Surrogate-model predictions (not first-principles results):

According to ML-PBEsol, Th6Ni6BC3N2 [No. 12] has a magnetization M of 0.00 μB/atom.

According to ML-r2SCAN, Al6ScO8 [No. 225] has a magnetization M of 0.00 μB/atom.